Estimates from a network trained on simulations for real and hypothetical materials (not simulated directly):

- UTlLiTe3 (Cmcm): ML-HSE06 hybrid DFT estimated least direct gap with spin-orbit coupling 1.34 eV
- ordered Hf0.875Zr0.125O2 (I-4m2): ML-HSE06 hybrid DFT estimated least direct gap with spin-orbit coupling 6.23 eV
- Ra3Sb2S8 (P-3m1): ML-r2SCAN+rVV10 estimated least direct gap with spin-orbit coupling 1.77 eV
- Sn5Ti3S12 (Pm): ML-HSE06 hybrid DFT estimated least direct gap with spin-orbit coupling 0.88 eV